Surrogate-model predictions

{"compound": "zinc-blende GaAs", "system": "B on Ga's site next to P on Ga's site", "method": "ML-HSE06", "E_B (neutral) [eV]": 0.12}
{"compound": "zinc-blende InP", "system": "Cl_P with a neighbouring V_P, q = +3", "method": "estimated r2SCAN", "rate-limiting migration barrier [eV]": 2.19}
{"compound": "Al2O3", "space_group": "C2/m", "system": "Co interstitial carrying total charge +2, θ-phase", "method": "ML-estimated r2SCAN", "migration barrier [eV]": 0.46}
{"compound": "silicon", "system": "single Cu interstitial as a nearest neighbour of a single Cl interstitial", "method": "ML-predicted HSE06", "neutral-state association energy [eV]": 0.88}